Crystal, Symmetry, Case, Method, Remark, Result
TbSI, R-3m, -, ML-r2SCAN+rVV10, -, electron band mass 1.0 m_e
copper tantalum telluride (101) surface, "P-42m, #111", from the bulk band edges, ML-r²SCAN, -, IP 4.8 eV
N₃TaZn₂ (131) surface, "C2/m, #12", from the bulk band edges, ML-HSE06, -, IP 5.4 eV
I4/mmm MoSi₂ (001)/R-3m Bi₂Te₃ (0001) Schottky contact, -, -, ML-r2SCAN+rVV10 with HSE06 band edges, this method failed a lab check, n-SBH -0.7 eV